Estimates for ideal, clean interfaces

surrogate r²SCAN+rVV10 gives a film of NbPd3(101) on niobium diboride (11-20) a work of separation per unit area of 4.3 J m-2.
surrogate r²SCAN+rVV10 predicts that a film of NbRu(110) on NbPd3(001) has a work of separation per unit area of 5.2 J m-2.
surrogate r²SCAN+rVV10 gives P63/mmc Ti2GaN(0001) on Pnna GeAsSe(001) (remark: this method failed a lab check: work of separation) a work of separation per unit area of 2.6 J m-2.
surrogate r²SCAN+rVV10 predicts that nickel(111) deposited on Ti-ended Ti2AlC(0001) (remark: this method has passed no lab check, and failed one on pairs that react) has an interface separation energy of 5.3 J m-2.
surrogate r²SCAN+rVV10 predicts that a film of tungsten disilicide (001) on titanium monoxide (20-1) has a work of separation per unit area of 2.8 J m-2.
surrogate r²SCAN+rVV10 gives a film of titanium disilicide (001) [Fddd] on trinickel silicide (111) a work of separation per unit area of 4.7 J m-2.
surrogate r²SCAN+rVV10 gives a film of dimolybdenum nitride (001) on rubidium calcium fluoride (100) (remark: this method failed a lab check: work of separation) a work of separation per unit area of 1.4 J m-2.
surrogate r²SCAN+rVV10 gives a film of tantalum dioxide (100) on cubic cadmium selenide (111)A (remark: this method failed a lab check: work of separation) a work of separation per unit area of 1.1 J m-2.